Surrogate-model predictions

When AlP(110) with a tetragonal BaTiO3(110) overlayer is calculated with ML-r2SCAN+rVV10, the ideal work of separation (W_sep) is 1.8 J m⁻².

We ran ML-r2SCAN+rVV10 on Cs2PtCl6(100) with a Ca4Bi2O(001) overlayer and found that its ideal work of separation (W_sep) is 0.2 J m⁻².

When InBi(001) with a Cu3Au(100) overlayer is calculated with ML-r2SCAN+rVV10, the ideal work of separation (W_sep) is 1.3 J m⁻².

We ran ML-r2SCAN+rVV10 on PrCd(100) with a TbHg(100) overlayer and found that its ideal work of separation (W_sep) is 2.6 J m⁻².

When Na(110)/corundum-structured Ga2O3(11−20) is calculated with ML-r2SCAN+rVV10 (remark: this method failed a lab check: a work of adhesion's change between two substrates), the separation work is 1.3 J m⁻².

We ran ML-r2SCAN+rVV10 on WC(11-20) with a Mo2B(101) overlayer and found that its ideal work of separation (W_sep) is 5.1 J m⁻².

We ran ML-r2SCAN+rVV10 on Re(0001) with an Y2BiO2(101) overlayer and found that its ideal work of separation (W_sep) is 1.8 J m⁻².

When P63/mmc NbSe2(0001) on F-43m BAs(111)A is calculated with ML-r2SCAN+rVV10 (remark: this method failed a lab check: work of separation), the ideal work of separation (W_sep) is 1.7 J m⁻².